At the ML-r2SCAN+rVV10 level, monolayer SnSe on Hf(0001) shows an unrelaxed W_sep of 4.06 J m-2.

At the ML-r2SCAN+rVV10 level, monolayer SnS2 on ZrTe2 shows an unrelaxed W_sep of 0.22 J m-2.

At the ML-r2SCAN+rVV10 level, TiS3 monolayer supported on Pd(110) shows an unrelaxed W_sep of 1.84 J m-2.

At the ML-r2SCAN+rVV10 level, SnS monolayer supported on Ta(110) shows an unrelaxed W_sep of 4.64 J m-2.

At the ML-r2SCAN+rVV10 level, monolayer Bi2Se3 on 1T-TaS2 shows an unrelaxed W_sep of 0.27 J m-2.

At the ML-r2SCAN+rVV10 level, ZrSe2 monolayer supported on Rh(111) shows an unrelaxed W_sep of 1.57 J m-2.

According to ML-r2SCAN+rVV10, PbI2 monolayer supported on TaN(100) has an unrelaxed W_sep of 1.66 J m-2.

At the ML-r2SCAN+rVV10 level, SnO monolayer supported on Zr(10-10) shows an unrelaxed W_sep of 2.22 J m-2.

At the ML-r2SCAN+rVV10 level, MoSSe monolayer (S side down) supported on Sb(01-12) shows an unrelaxed W_sep of 0.37 J m-2.

According to ML-r2SCAN+rVV10, MoSSe monolayer (Se side down) supported on Ti3C2Cl2 has an unrelaxed W_sep of 0.29 J m-2.

According to ML-r2SCAN+rVV10, WSi2N4 monolayer supported on Sb(01-12) has an unrelaxed W_sep of 0.32 J m-2.

According to ML-r2SCAN+rVV10, monolayer SnS on As(0001) has an unrelaxed W_sep of 0.34 J m-2.

According to ML-r2SCAN+rVV10, PbI2 monolayer supported on graphite has an unrelaxed W_sep of 0.21 J m-2.

At the ML-r2SCAN+rVV10 level, GaS monolayer supported on Cu(111) shows an unrelaxed W_sep of 0.61 J m-2.

According to ML-r2SCAN+rVV10, WSSe monolayer (Se side down) supported on VTe2 has an unrelaxed W_sep of 0.29 J m-2.

According to ML-r2SCAN+rVV10, InSe monolayer supported on RuAl(110) has an unrelaxed W_sep of 2.50 J m-2.